KTa0.5Sb0.5O3/Ba0.5Pb0.5Hf0.75Ti0.25O3 on LaAl0.75In0.25O3(001)
functional: an ML model of a dielectric-dependent hybrid + spin-orbit coupling
remark: this method failed a lab check
valence-band offset (first layer minus the second layer): -1.5 eV

SrHfO3/BaTiO3 on Ba0.5Pb0.5SnO3(001)
functional: an ML model of a dielectric-dependent hybrid + spin-orbit coupling
remark: this method failed a lab check
valence-band offset (first layer minus the second layer): -0.9 eV

La0.5Y0.5ScO3/K0.5Na0.5NbO3 on SrSnO3(001)
functional: an ML model of a dielectric-dependent hybrid + spin-orbit coupling
remark: this method failed a lab check
valence-band offset (first layer minus the second layer): -0.3 eV

PbHf$_{0.75}$Ti$_{0.25}$O$_{3}$–BaSn$_{0.25}$Ti$_{0.75}$O$_{3}$ heterointerface on a (001) Sr$_{0.5}$Pb$_{0.5}$SnO$_{3}$ substrate
functional: an ML model of a dielectric-dependent hybrid + spin-orbit coupling
remark: this method failed a lab check
valence-band offset (first layer minus the second layer): 0.8 eV

β-Al$_{0.25}$Ga$_{1.75}$O$_{3}$–β-Ga$_{2}$O$_{3}$ heterointerface on a (−201) β-AlIn$_{0.25}$Ga$_{0.75}$O$_{3}$ substrate
functional: an ML model of a dielectric-dependent hybrid + spin-orbit coupling
remark: this method failed a lab check
valence-band offset (first layer minus the second layer): 0.0 eV

CaSnO$_{3}$–Ba$_{0.5}$Pb$_{0.5}$Hf$_{0.75}$Ti$_{0.25}$O$_{3}$ heterointerface on a (001) LaAl$_{0.5}$Ga$_{0.5}$O$_{3}$ substrate
functional: an ML model of a dielectric-dependent hybrid + spin-orbit coupling
remark: this method failed a lab check
valence-band offset (first layer minus the second layer): -1.6 eV

PbHf$_{0.5}$Ti$_{0.5}$O$_{3}$–CaZr$_{0.75}$Hf$_{0.25}$O$_{3}$ heterointerface on a (001) KTaO$_{3}$ substrate
functional: an ML model of a dielectric-dependent hybrid + spin-orbit coupling
remark: this method failed a lab check
valence-band offset (first layer minus the second layer): 1.3 eV

KTa$_{0.25}$Nb$_{0.75}$O$_{3}$–Sr$_{0.5}$Pb$_{0.5}$SnO$_{3}$ heterointerface on a (001) BaTiO$_{3}$ substrate
functional: an ML model of a dielectric-dependent hybrid + spin-orbit coupling
remark: this method failed a lab check
valence-band offset (first layer minus the second layer): -0.5 eV

SrHf$_{0.5}$Ti$_{0.5}$O$_{3}$–LaScO$_{3}$ heterointerface on a (001) Ba$_{0.5}$Pb$_{0.5}$TiO$_{3}$ substrate
functional: an ML model of a dielectric-dependent hybrid + spin-orbit coupling
remark: this method failed a lab check
valence-band offset (first layer minus the second layer): -0.2 eV

K0.5Ag0.5NbO3/AgNbO3 on AgSbO3(001)
functional: an ML model of a dielectric-dependent hybrid + spin-orbit coupling
remark: this method failed a lab check
valence-band offset (first layer minus the second layer): -0.4 eV

β-AlIn$_{0.25}$Ga$_{0.75}$O$_{3}$–β-AlIn$_{0.5}$Ga$_{0.5}$O$_{3}$ heterointerface on a (010) β-Al$_{0.5}$In$_{0.5}$GaO$_{3}$ substrate
functional: an ML model of a dielectric-dependent hybrid + spin-orbit coupling
remark: this method failed a lab check
valence-band offset (first layer minus the second layer): 0.0 eV

Y$_{0.5}$Bi$_{0.5}$ScO$_{3}$–SrSnO$_{3}$ heterointerface on a (001) CaZr$_{0.5}$Hf$_{0.5}$O$_{3}$ substrate
functional: an ML model of a dielectric-dependent hybrid + spin-orbit coupling
remark: this method failed a lab check
valence-band offset (first layer minus the second layer): 1.6 eV